# Estimates from a network trained on simulations for known or invented materials (not calculations)

According to ML-r2SCAN with hybrid band edges, 4H-SiC covered by a-Hf3N4 (remark: a learned potential made the glass; this method failed a lab check) has an electron barrier from 4H-SiC into Hf3N4 of -0.42 eV.
At the ML-r2SCAN with hybrid band edges level, 4H-SiC covered by a-Zr0.8La0.2O1.9 (remark: a learned potential made the glass; this method failed a lab check) shows an electron barrier from 4H-SiC into Zr0.8La0.2O1.9 of 0.32 eV.
At the ML-r2SCAN with hybrid band edges level, GaN covered by a-Ga0.8Mg0.2O1.02N0.25 (remark: a learned potential made the glass; this method failed a lab check) shows an electron barrier from GaN into Ga0.8Mg0.2O1.02N0.25 of 0.27 eV.
At the ML-r2SCAN with hybrid band edges level, amorphous Si0.7B0.3O1.85 on monolayer MoS2 (remark: a learned potential made the glass; this method failed a lab check) shows an electron barrier from MoS2 into Si0.7B0.3O1.85 of 3.46 eV.
According to ML-r2SCAN with hybrid band edges, GaN covered by a-Si0.9B0.1O1.19N0.51 (remark: a learned potential made the glass; this method failed a lab check) has an electron barrier from GaN into Si0.9B0.1O1.19N0.51 of 3.55 eV.
At the ML-r2SCAN with hybrid band edges level, InSb covered by a-P0.6Zr0.4O2.3 (remark: a learned potential made the glass; this method failed a lab check) shows an electron barrier from InSb into P0.6Zr0.4O2.3 of 3.98 eV.
At the ML-r2SCAN with hybrid band edges level, GaAs covered by a-Zr2La2O7 (remark: a learned potential made the glass; this method failed a lab check) shows an electron barrier from GaAs into Zr2La2O7 of 1.90 eV.
According to ML-r2SCAN with hybrid band edges, In2AsP covered by a-Al0.8Y0.2O1.5 (remark: a learned potential made the glass; this method failed a lab check) has an electron barrier from In2AsP into Al0.8Y0.2O1.5 of 3.15 eV.
At the ML-r2SCAN with hybrid band edges level, GaSb covered by a-LaYO3 (remark: a learned potential made the glass; this method failed a lab check) shows an electron barrier from GaSb into LaYO3 of 2.20 eV.
According to ML-r2SCAN with hybrid band edges, GaP covered by a-HfO2 (remark: a learned potential made the glass; this method failed a lab check) has an electron barrier from GaP into HfO2 of 1.52 eV.
According to ML-r2SCAN with hybrid band edges, amorphous Al2Hf2S7 on 3C-SiC (remark: a learned potential made the glass; this method failed a lab check) has an electron barrier from 3C-SiC into Al2Hf2S7 of 1.54 eV.
According to ML-r2SCAN with hybrid band edges, 4H-SiC covered by a-Si0.7Be0.3O1.7 (remark: a learned potential made the glass; this method failed a lab check) has an electron barrier from 4H-SiC into Si0.7Be0.3O1.7 of 2.80 eV.
At the ML-r2SCAN with hybrid band edges level, amorphous LaScO3 on GaN (remark: a learned potential made the glass; this method failed a lab check) shows an electron barrier from GaN into LaScO3 of 1.73 eV.
At the ML-r2SCAN with hybrid band edges level, 4H-SiC covered by a-Hf0.7B0.3O1.85 (remark: a learned potential made the glass; this method failed a lab check) shows an electron barrier from 4H-SiC into Hf0.7B0.3O1.85 of 1.25 eV.
At the ML-r2SCAN with hybrid band edges level, AlGaAs2 covered by a-Tl2Ti2O7 (remark: a learned potential made the glass; this method failed a lab check) shows an electron barrier from AlGaAs2 into Tl2Ti2O7 of 0.23 eV.
At the ML-r2SCAN with hybrid band edges level, SiGe covered by a-Pr0.9Sc0.1O1.5 (remark: a learned potential made the glass; this method failed a lab check; 4f levels left out) shows an electron barrier from SiGe into Pr0.9Sc0.1O1.5 of 2.05 eV.
According to ML-r2SCAN with hybrid band edges, Si3Ge covered by a-ErPO4 (remark: a learned potential made the glass; this method failed a lab check; 4f levels left out) has an electron barrier from Si3Ge into ErPO4 of 3.22 eV.
At the ML-r2SCAN with hybrid band edges level, 1L WSe2 covered by a-Ta0.7Zr0.3O2.35 (remark: a learned potential made the glass; this method failed a lab check) shows an electron barrier from WSe2 into Ta0.7Zr0.3O2.35 of 0.44 eV.
At the ML-r2SCAN with hybrid band edges level, 1L WS2 covered by a-Sr0.7Ge0.3O1.3 (remark: a learned potential made the glass; this method failed a lab check) shows an electron barrier from WS2 into Sr0.7Ge0.3O1.3 of 2.84 eV.
At the ML-r2SCAN with hybrid band edges level, Ge covered by a-Be0.9Hf0.1O1.1 (remark: a learned potential made the glass; this method failed a lab check) shows an electron barrier from Ge into Be0.9Hf0.1O1.1 of 3.78 eV.
According to ML-r2SCAN with hybrid band edges, GaN covered by a-Tb0.9Al0.1O1.5 (remark: a learned potential made the glass; this method failed a lab check; 4f levels left out) has an electron barrier from GaN into Tb0.9Al0.1O1.5 of 1.40 eV.
At the ML-r2SCAN with hybrid band edges level, 4H-SiC covered by a-Ba0.7In0.3O1.15 (remark: a learned potential made the glass; this method failed a lab check) shows an electron barrier from 4H-SiC into Ba0.7In0.3O1.15 of -0.79 eV.
At the ML-r2SCAN with hybrid band edges level, 1L MoSe2 covered by a-Si0.9Ti0.1O1.71N0.19 (remark: a learned potential made the glass; this method failed a lab check) shows an electron barrier from MoSe2 into Si0.9Ti0.1O1.71N0.19 of 1.62 eV.
According to ML-r2SCAN with hybrid band edges, amorphous BaO on InGaAs2 (remark: a learned potential made the glass; this method failed a lab check) has an electron barrier from InGaAs2 into BaO of 1.76 eV.
According to ML-r2SCAN with hybrid band edges, 4H-SiC covered by a-Nb0.8Mg0.2O1.6N0.4 (remark: a learned potential made the glass; this method failed a lab check) has an electron barrier from 4H-SiC into Nb0.8Mg0.2O1.6N0.4 of -0.60 eV.
At the ML-r2SCAN with hybrid band edges level, 1L WS2 covered by a-DyO1.29N0.14 (remark: a learned potential made the glass; this method failed a lab check; 4f levels left out) shows an electron barrier from WS2 into Dy1O1.29N0.14 of 2.79 eV.
According to ML-r2SCAN with hybrid band edges, InSb covered by a-Si0.9Lu0.1O1.95 (remark: a learned potential made the glass; this method failed a lab check) has an electron barrier from InSb into Si0.9Lu0.1O1.95 of 4.67 eV.
At the ML-r2SCAN with hybrid band edges level, Si covered by a-Ga0.6La0.4O1.5 (remark: a learned potential made the glass; this method failed a lab check) shows an electron barrier from Si into Ga0.6La0.4O1.5 of 0.83 eV.
At the ML-r2SCAN with hybrid band edges level, GaN covered by a-Si0.8Hf0.2O1.45N0.36 (remark: a learned potential made the glass; this method failed a lab check) shows an electron barrier from GaN into Si0.8Hf0.2O1.45N0.36 of 3.14 eV.
At the ML-r2SCAN with hybrid band edges level, 1L WS2 covered by a-Si2Ta2O9 (remark: a learned potential made the glass; this method failed a lab check) shows an electron barrier from WS2 into Si2Ta2O9 of 0.99 eV.
According to ML-r2SCAN with hybrid band edges, 1L MoS2 covered by a-W0.9Al0.1O1.19N0.51 (remark: a learned potential made the glass; this method failed a lab check) has an electron barrier from MoS2 into W0.9Al0.1O1.19N0.51 of 0.68 eV.
At the ML-r2SCAN with hybrid band edges level, GaN covered by a-Mg0.6Al0.4O1.2 (remark: a learned potential made the glass; this method failed a lab check) shows an electron barrier from GaN into Mg0.6Al0.4O1.2 of 1.57 eV.